Estimates for ideal, clean interfaces

Calculations on tetragonal BaHI(001) with a cubic LiGa(100) overlayer with surrogate r²SCAN+rVV10 (remark: this method failed a lab check: work of separation) yield a W_sep of 0.2 J/m².

With surrogate r²SCAN+rVV10, we obtain for I41/a BaMoO4(101) on I-4 Cu2ZnSnS4(001) a W_sep of 0.6 J/m².

With surrogate r²SCAN+rVV10, we obtain for hexagonal Re(101̄0) with a cubic AuZn(110) overlayer a W_sep of 3.37 J/m².

Calculations on Fm-3m HoTe(100) on I4/mmm Pt2Si(100) with surrogate r²SCAN+rVV10 yield a W_sep of 2.02 J/m².

Calculations on cubic PrMg(100) with an orthorhombic Cu₃Sn(021) overlayer with surrogate r²SCAN+rVV10 yield a W_sep of 2.36 J/m².

Calculations on P6/mmm ZrB2(0001) on Fm-3m Al(110) with surrogate r²SCAN+rVV10 yield a W_sep of 3.65 J/m².

Calculations on cubic TiRu(111) with an orthorhombic Cu₃Al(100) overlayer with surrogate r²SCAN+rVV10 yield a W_sep of 3.84 J/m².

Calculations on Pm-3n Nb3Au(100) on P63/mmc C(0001) with surrogate r²SCAN+rVV10 yield a W_sep of 0.99 J/m².

With surrogate r²SCAN+rVV10, we obtain for tetragonal TiSb₂(101) with an orthorhombic Nb₃B₄(101) overlayer a W_sep of 2.86 J/m².

With surrogate r²SCAN+rVV10, we obtain for tetragonal BiOI(001) with a tetragonal Pt₂Si(101) overlayer (remark: this method failed a lab check: work of separation) a W_sep of 0.56 J/m².

With surrogate r²SCAN+rVV10, we obtain for Fm-3m CaTe(100) on I-42d CuPN2(101) a W_sep of 1.67 J/m².

Calculations on Pnma SrNbO3(010) on Pnma SrHfO3(001) with surrogate r²SCAN+rVV10 (remark: this method failed a lab check: work of separation) yield a W_sep of 1.37 J/m².

Calculations on orthorhombic SiSe₂(110) with a tetragonal CoPt(001) overlayer with surrogate r²SCAN+rVV10 (remark: this method failed a lab check: work of separation) yield a W_sep of 1.26 J/m².

With surrogate r²SCAN+rVV10, we obtain for cubic BaSe(100) with an orthorhombic CrB(010) overlayer (remark: this method failed a lab check: work of separation) a W_sep of 1.32 J/m².

With surrogate r²SCAN+rVV10, we obtain for cubic BeTe(110) with a rhombohedral Ga₂O₃(011̄2) overlayer a W_sep of 0.71 J/m².

Calculations on P21/m Ta2Se3(10-1) on C2/m HgCdO2(100) with surrogate r²SCAN+rVV10 (remark: this method failed a lab check: work of separation) yield a W_sep of 0.71 J/m².